compound, symmetry, functional, remark, result
silicon calcium yttrium oxynitride glass (Si₀.₆₈Ca₀.₁₆Y₀.₁₆O₀.₇₅₅N₀.₆₇), -, ML-r²SCAN+rVV10, a learned potential made the glass, density 3.27 g/cm³
I4/mmm Bi₂O₂Te (103) contacted by P6₃/mmc Nd (0001), -, ML-r²SCAN+rVV10 with HSE06 band edges, this method failed a lab check; 4f levels left out, electron barrier -0.50 eV
β-Al0.5Ga1.5O3/β-Al1.25Ga0.75O3 on β-In0.25Ga1.75O3(001), -, an ML model of a dielectric-dependent hybrid with spin–orbit coupling, this method failed a lab check, hole barrier from the first layer into the second 0.23 eV
Im-3m Ta(100) on R-3 CaSnO3(10-14), -, ML-r²SCAN+rVV10, this method failed a lab check, work of separation 3.00 J/m²
Nb₂C (0001) with a Re (0001) overlayer, -, ML-r²SCAN+rVV10, this method failed a lab check, work of separation 5.64 J/m²
CaAl₂As₂, R-3m, ML-r²SCAN+rVV10, -, energy of formation -0.82 eV/atom
Zr₂GeMo₃Pd, P-4m2, ML-r²SCAN+rVV10, -, bulk modulus 196 GPa
"LaC₂/Si (100) contact, with segregated F", -, ML-r2SCAN meta-GGA, -, interface energy -0.80 J/m²
Al₀.₅₉P₀.₂₇Na₀.₁₄O₁.₆₃ glass, -, ML-r²SCAN+rVV10, a learned potential made the glass, density 2.68 g/cm³
Y2CoCrO6, R-3, ML-r²SCAN+U and HSE06, -, static permittivity 17.9
Pm-3m LaAlO₃ (110) on Fm-3m AgCl (110), -, ML-r²SCAN+rVV10 with HSE06 band edges, -, valence offset (film less substrate) -0.31 eV
Er(OH)2Cl, P21/m, ML-HSE06 hybrid DFT, -, electronic permittivity 3.23